Fm-3m TaN(100) on I4/mmm Ba2ZnN2(001) by ML-r2SCAN+rVV10 -> dipole potential step across the interface 1.86 eV
OsAl2(001) [I4/mmm]/tungsten diselenide (0001) [P6_3/mmc] by ML-r2SCAN+rVV10 -> dipole potential step across the interface -0.58 eV
AlInP2(112) [P-4m2] [zincblende (110)]/neodymium gallate (001) [Pnma] by ML-r2SCAN+rVV10 -> dipole potential step across the interface 1.32 eV
Fm-3m RbBr(110) on P4/mmm TlAlF4(001) by ML-r2SCAN+rVV10 -> dipole potential step across the interface 0.09 eV
P-3m1 Sc2C(0001) on Pm-3m Sr3BiN(110) by ML-r2SCAN+rVV10 -> dipole potential step across the interface 2.52 eV
P-6m2 InSe(0001) on Fm-3m CaO(100), fit 2 by ML-r2SCAN+rVV10 -> dipole potential step across the interface 0.36 eV
Ba4As2O(001) [I4/mmm]/RbDyO2(0001) [R-3m] by ML-r2SCAN+rVV10 -> dipole potential step across the interface 0.98 eV
titanium nitride (100) [Fm-3m]/indium monosulfide (010) [Pnnm] by ML-r2SCAN+rVV10 -> dipole potential step across the interface -2.85 eV
Im-3m Ta(110) on Pm-3m BaZrO3(110) by ML-r2SCAN+rVV10 -> dipole potential step across the interface 2.24 eV
Pnma LaScO3(111) on P42/mnm SnO2(100) by ML-r2SCAN+rVV10 -> dipole potential step across the interface -2.41 eV
niobium diantimonide (20-1) [C2/m]/barium oxide (100) [Fm-3m] by ML-r2SCAN+rVV10 -> dipole potential step across the interface 2.37 eV
Fm-3m Ar(110) on I4mm BaSrTi2O6(100) [perovskite (110)] by ML-r2SCAN+rVV10 -> dipole potential step across the interface -0.30 eV